Calculated results with some random noise added

GeO2 (P3121), Ta migration by the interstitial mechanism, α-quartz, charge +2, unpaired electrons: 1; approximate r2SCAN (remark: In r2SCAN a form with the displaced host atom further from the guest, or the host further rearranged, lies up to 0.3 eV below the lowest compact form); migration barrier (along [0 0 1]) 1.3 eV